Machine-learning estimates, not calculations

Compound & Functional & Remark & Result \\
\hline
orthorhombic platinum digermanide (010)/monoclinic alumina (100) & ML-r²SCAN+rVV10 & this method failed a lab check: work of separation & work of separation (WoS) 0.36 J m⁻² \\
cubic SrTl (110)/cubic HfRu (110) & ML-r²SCAN+rVV10 & - & work of separation (WoS) 2.24 J m⁻² \\
hexagonal NbAu$_2$ (10-11)/tetragonal iron platinum (001) & ML-r²SCAN+rVV10 & - & work of separation (WoS) 4.77 J m⁻² \\
I4/mmm Pa(110) on P63/mmc Sr(10-10) & ML-r²SCAN+rVV10 & - & work of separation (WoS) 1.63 J m⁻² \\
rhombohedral double perovskite Ba$_2$BiSbO$_6$ (01-12)/cubic strontium sulfide (100) & ML-r²SCAN+rVV10 & - & work of separation (WoS) 0.74 J m⁻² \\
orthorhombic niobium monoboride (001)/trigonal calcium iodide (0001) & ML-r²SCAN+rVV10 & this method failed a lab check: work of separation & work of separation (WoS) 0.33 J m⁻² \\
Pm-3m ZrRu(100) on Fd-3m ScNi2(100) & ML-r²SCAN+rVV10 & - & work of separation (WoS) 4.03 J m⁻² \\
Pm-3m Ti3AlN(100) on Pm-3m BaMoO3(100) & ML-r²SCAN+rVV10 & - & work of separation (WoS) 4.65 J m⁻² \\
cubic titanium carbide (100)/tetragonal tungsten disilicide (101) & ML-r²SCAN+rVV10 & - & work of separation (WoS) 2.76 J m⁻² \\
cubic copper(I) bromide (111)A/orthorhombic silver thioarsenate (010) & ML-r²SCAN+rVV10 & - & work of separation (WoS) 0.6 J m⁻² \\
titanium disilicide (001) (Cmcm)/trigonal SrZn$_2$As$_2$ (10-11) & ML-r²SCAN+rVV10 & this method failed a lab check: work of separation & work of separation (WoS) 1.01 J m⁻² \\
orthorhombic dinickel silicide (100)/orthorhombic bismuth vanadate (010) & ML-r²SCAN+rVV10 & this method failed a lab check: work of separation & work of separation (WoS) 1.42 J m⁻² \\
hexagonal titanium (0001)/orthorhombic Cs$_2$P$_3$ (001) & ML-r²SCAN+rVV10 & this method failed a lab check: work of separation & work of separation (WoS) 0.35 J m⁻² \\
cubic scandium monosulfide (100)/cubic LuRh$_2$ (100) & ML-r²SCAN+rVV10 & - & work of separation (WoS) 2.35 J m⁻² \\
hexagonal zirconium diboride (10-11)/titanium dioxide (110) (P4$_2$/mnm) & ML-r²SCAN+rVV10 & this method failed a lab check: work of separation & work of separation (WoS) 1.55 J m⁻² \\
scandium (0001)/Mo-ended A15-structured trimolybdenum silicide (110) interface & ML-r²SCAN+rVV10 & this method has passed no lab check, and failed one on pairs that react & interfacial cleavage energy 4.05 J m⁻² \\